However they are worded, all statements below give machine-learned estimates of the named method's results, not calculations or measurements. Some random noise has been added.

Next is one Nb atom in an interstitial position at the junction of Zn and Si(001) (remark: an idealized interface), where ML-estimated r²SCAN puts the segregation energy (final minus initial energy as the dopant leaves the semiconductor interior for the best interface site) at -1.1 eV.
What does ML-estimated r2SCAN+rVV10 give for the relaxed film-substrate work of separation of the Mo(110)/Co2Si-structured Ni2Si(100) stack with 11.6 atoms of S per square nanometre between the layers (remark: this method has passed no lab check, and failed one on pairs that react)? about 1.4 J m-2.
We report the ML-estimated r²SCAN segregation energy (negative when the best interface site is more stable than a site inside the semiconductor) for a single F interstitial placed at the NbIr-on-Si(110) interface (remark: an idealized interface) as about -1.7 eV.
The ML-estimated r2SCAN+rVV10 data give the relaxed work of separation for Ru(0001) bonded to TaN(10-10) (tungsten carbide type) with a sheet density of 8.3e14 Al atoms per cm² in between (remark: this method has passed no lab check, and failed one on pairs that react) as about 3.0 J m-2.
This section concerns Ca on Zn's site next to Cd on Zn's site in zinc-blende ZnS (F-43m), whose binding energy (positive if they attract) (between neutral defects) in ML-estimated HSE06 is 1.1 eV.
The entry for rutile-structured MgF2(100) covered first with 7.1 Cl atoms per square nanometre and then with Ga(010) (remark: not checked against measurements) records the ML-estimated r²SCAN relaxed interfacial work of separation as 0.04 J m-2.
The ML-estimated HSE06 value of the binding energy of the added interstitial for the complex formed when interstitial Pt joins the vacancy-centred SnV cluster in silicon (remark: all defects neutral) is 4.4 eV.
[ML-estimated r²SCAN] The segregation energy (negative when the best interface site is more stable than a site inside the semiconductor) for interstitial Ti in the interfacial region of ZrGa/Si(110) (remark: an idealized interface) is about -1.38 eV.
Within the ML-estimated r2SCAN+rVV10 approximation, the relaxed work of separation (impurity left on the energetically preferred surface) for rock salt-structured SrO(001) coated with Cu3Au(111), with 2/3 ML of P at the boundary (remark: this method failed a lab check: a work of adhesion's change between two substrates) takes the value about 0.64 J m-2.
Here the binding energy for neutral pair from neutral constituents (energy released on pairing) for the complex formed by a Pd atom occupying a W lattice site and a C atom occupying a W lattice site in 2H-WS<sub>2</sub> is given by ML-estimated HSE06 as about 1.24 eV.
Note that the ML-estimated HSE06 binding energy (positive if they attract) (between neutral defects) for the Se_O–Pd_i pair in ceria (CeO2) (Fm-3m, cubic) is 0.5 eV.
For the binding energy Eb for neutral pair from neutral constituents (energy cost of separating the pair) of F incorporated on the Si sublattice neighboring Sr incorporated on the Si sublattice in zinc-blende Si0.5Ge0.5 (#216, an ordered alloy), ML-estimated HSE06 yields 2.6 eV.
For Au at an interstitial site at the Si(110) face beneath a layer of Re (remark: an idealized interface), the dopant segregation energy (best interface site relative to the semiconductor interior, negative if the interface is preferred) at the ML-estimated r²SCAN level of theory is -2.3 eV.
The ML-estimated r²SCAN result for the relaxed work of separation of the Pb(001)-on-Si-ended A15-structured Mo3Si(110) interface carrying 1.62 ML of Cl (remark: not checked against measurements) is about 1.3 J m-2.
Using ML-estimated HSE06, we find that the binding energy (neutral pair from neutral constituents, energy released on pairing) for an Au interstitial defect complexed with Ge-site Al in α-quartz GeO2 is 2.7 eV.
If ML-estimated HSE06 is used for B in an interstitial position adjacent to In on the W site (B_i–In_W) in 2H-tungsten disulphide (P6_3/mmc, No. 194), the resulting pair binding energy (neutral defects, > 0 is attractive) is 2.5 eV.
Q: What is the ML-estimated r²SCAN interface segregation energy (referenced to the dopant inside the semiconductor, negative if the best interface site attracts it) for interstitial Fe at the interface that SiGe(001) forms with ErSi (remark: an idealized interface)? A: about -3.0 eV.
